# ML estimates for possibly hypothetical materials (not simulated directly)

Crystal & Functional & Remark & Energy of formation (E_form) [eV/atom] \\
\hline
amorphous Si47Ga14Sb5S34 & ML-r2SCAN+D3 & a learned potential made the glass & -0.32 \\
non-crystalline Al2O3-SiO2-SrO (33.3 mol% Al2O3 and 26.7 mol% SrO, balance SiO2) & ML-DFT (r2SCAN) & a learned potential made the glass & -3.14 \\
non-crystalline Si65S35 & ML-r2SCAN+D3 & a learned potential made the glass & -0.35 \\
non-crystalline Al2O3-Y2O3-Ta2O5 (42 mol% Y2O3 and 15 mol% Ta2O5, balance Al2O3) & ML-DFT (r2SCAN) & a learned potential made the glass & -3.38 \\
amorphous Al40Si38La22 oxynitride with 10% N & ML-DFT (r2SCAN) & a learned potential made the glass & -2.99 \\
non-crystalline Mg0.78Si0.22O1.03N0.13 & ML-DFT (r2SCAN) & a learned potential made the glass & -2.63 \\
amorphous Al44Si43Y13 oxide & ML-DFT (r2SCAN) & a learned potential made the glass & -3.12 \\
non-crystalline Si0.45Mg0.37Ti0.18O0.97N0.44 & ML-DFT (r2SCAN) & a learned potential made the glass & -2.35 \\